Machine-learned estimates follow: all values approximate what the named method would give, and none is a calculation or measurement. Some random noise has been added.

The binding energy obtained with ML-predicted HSE06 for the Mo interstitial next to the Ag-on-Sn substitution in SnO2 (P42/mnm) (remark: all defects neutral) is 5.0 eV.
The ML-predicted HSE06 data give the pairing energy (isolated neutral defects minus neutral pair, positive if bound) for substitutional Ca on the Si site with Fe at a site normally held by Si as its nearest neighbour in SiGe, ordered as zinc blende (the real alloy is random) as 0.9 eV.
The ML-predicted r2SCAN result for the work of separation of an interface holding S impurities at 1.2e15 cm⁻² between Ru(0001) and MoO3(100) (molybdite structure) (remark: not checked against measurements) is 0.1 J/m2.
Next is substitutional Ge at the interface of W on Si(111) (remark: an idealized interface), where ML-predicted r2SCAN puts the segregation energy (final minus initial energy as the dopant leaves the semiconductor interior for the best interface site) at about 0.2 eV.
Applied to germanium containing interstitial C attached to a complex of one vacancy and two Zn on adjoining lattice sites, ML-predicted HSE06 gives the sequential binding energy (energy with which the preformed neutral cluster holds one further neutral interstitial) as 4.1 eV.
With exchange and correlation described by ML-predicted HSE06, the binding energy of the added interstitial for the complex formed when Ni at an interstitial site joins a monovacancy with four Be substituted in its first shell in Ge (Fd-3m) (remark: all defects neutral) is 1.5 eV.
For a system consisting of the Ag(001)/SiO2(0001) (quartz structure) boundary decorated with 7.8 atoms/nm² of C (remark: this method failed a lab check: a work of adhesion's change between two substrates), the ML-predicted r2SCAN+rVV10 relaxed film-substrate work of separation is 0.41 J/m².
The neutral-pair binding energy (positive when the pair is more stable than its separate neutral parts) for GaN (P63mc) with the Pd-on-Ga substitution sitting right next to the Al_i defect, according to ML-predicted HSE06, is about 3.8 eV.
The ML-predicted r2SCAN+rVV10 data give the work of adhesion (energy per area to part the interface into relaxed surfaces, leaving the impurity where the energy is lower) for Mo(110) bonded to Co2Si-type Ni2Si(100) with 12.9 atoms of O per square nanometre in between (remark: this method has passed no lab check, and failed one on pairs that react) as 1.2 J/m².
Estimated film-substrate work of separation (including relaxation, with the impurity remaining on the surface where it is more stable) for Cr(110) in contact with Pb-ended PbTiO3(100) (tetragonal perovskite structure) across an interface containing N at a coverage of 0.62 ML (remark: not checked against measurements) (ML-predicted r2SCAN): 0.38 J/m².
Based on ML-predicted HSE06, the neutral-pair binding energy (positive when the pair is more stable than its separate neutral parts) for a single Au atom replacing Ge with Cu at an interstitial site as its nearest neighbour in germanium is estimated at 1.21 eV.
